Estimates, from a fitted model

Columns: ML-estimated static dielectric constant; ML-estimated bulk modulus [GPa]
NdLiP2O7: 9.1 75
Ta2NiFe3O9: 17.6 166
AgLiO (P4/nmm): 9.3 57
ZnMnDy2O6: 18.5 183
Sn2CaH2O4: 11.8 25.6
XeBr2: 5.4 8.9
Al0.05Fe1.856P0.0566O3: 20.3 198
BiMnAsO5: 13.8 60